These calculated values have been blurred a little, so none is exact.

Going by approximate HSE06, the migration energy in the (0 0 1) plane for Ge interstitial migration in hexagonal boron nitride (+2 charge state) should be 0.7 eV.
Within the approximate r²SCAN approximation, the E_form(vacancy) for migration of the Sn_W–V_W pair in bcc wolfram takes the value 3.55 eV.
System: F on O's site next to N on O's site in rutile GeO2 (P42/mnm) (remark: F_O–N_O(+6) may not be converged; the host may rearrange around F_O–N_O(+6)); functional: approximate HSE06; metastable charge-state transition level (6+/5+) referenced to the VBM: 0.22 eV.
Property: charge-state transition level (4-/5-) referenced to the VBM; system: the C-Mg pair (C_Al–Mg_Al) in α-aluminum(III) oxide (remark: C_Al–Mg_Al(-4) has rearranged away from the named sites; the host may rearrange around C_Al–Mg_Al(-4); C_Al–Mg_Al(-4) may not be converged; C_Al–Mg_Al(-5) has rearranged away from the named sites; the host may rearrange around C_Al–Mg_Al(-5); some electrons of C_Al–Mg_Al(-5) may be the host's own; C_Al–Mg_Al(-5) may not be converged); approximate HSE06 value: 7.86 eV.
Result for the F-Mg pair (F_O–Mg_Al) in rhombohedral lanthanum aluminium oxide (R-3c), approximate HSE06 level, pairing energy (positive if bound) for neutral defects: about 5.12 eV.
The n-type Schottky barrier height obtained with approximate r²SCAN+rVV10 with HSE06 band edges for Mg(0001) on Si3N4(10−10) (α-silicon nitride structure) is about 3.22 eV.
For Mn interstitial migration in 4H-carborundum (+1 charge state) (remark: The lowest form's or the saddle's largest moves, in the smaller cell and then in HSE06, add up to over 0.8 Å, so HSE06's value is less sure; At the highest saddle the closed shell isn't the lowest electronic state; If the spin changes on the way, to 2 unpaired electrons, the barrier in r2SCAN in the smaller cell could be as low as 3.01 eV; If the spin changes on the way, to 4 unpaired electrons, the barrier in r2SCAN could be as low as 2.41 eV; If the spin changes on the way, to 4 unpaired electrons, the barrier in HSE06 could be as low as 2.28 eV), we find the approximate HSE06 migration energy in the (0 0 1) plane to be about 3.67 eV.
With the approximate PBE0 functional, the pairing energy (positive if bound) for F_O[+] + V_Sn[0] -> (F_O–V_Sn)[+] for the F-vacancy pair (F_O–V_Sn) in tetragonal rutile tin(IV) oxide (remark: the host may rearrange around F_O–v_Sn(+1); F_O–v_Sn can rearrange into a lower defect; v_Sn(0) can rearrange into a lower defect; the host may rearrange around v_Sn(0); v_Sn can rearrange into a lower defect) works out to about 1.4 eV.
The energy at the top of the highest solute-atom jump for migration of the Sn_Ag–V_Ag pair in fcc metallic silver, according to approximate r²SCAN, is about 0.6 eV.
Applied to a CoSi2/GaSb (110) stack (remark: this method failed a lab check: a barrier's change between two contacts on one III–V crystal; this method failed a lab check: a barrier's change between two nitrides or other such compounds on Si or Ge), approximate r²SCAN with HSE06 band edges gives the n-type Schottky barrier height as 1.0 eV.
The approximate r²SCAN with HSE06 band edges number for the p-type Schottky barrier height of WC on 6H-SiC(000-1) (remark: this method failed its lab check) is about 1.9 eV.
Next is the Sn-vacancy pair (Sn_In–V_In) in CuAu-I ordered InGaAs2 (ordered arrangement of the alloy atoms) (remark: Sn_In–v_In can rearrange into a lower defect), where approximate r²SCAN puts the charge-state transition level (-/2-) referenced to the VBM at 0.43 eV.
In this work, the dopant energy at the interface relative to that in bulk AlAs for substitutional N on the As site at the AlAs/GaAs(001) interface (impurity sheet density 1.56×10¹⁴ cm⁻²) at the approximate r²SCAN level is -0.03 eV.
The conduction band lineup (Bi2Se3 measured from GeSe) for the 2D heterostructure Bi2Se3/GeSe (remark: unreliable, as it has next to no gap), according to approximate r²SCAN+rVV10 with HSE06 band edges, is -1.88 eV.
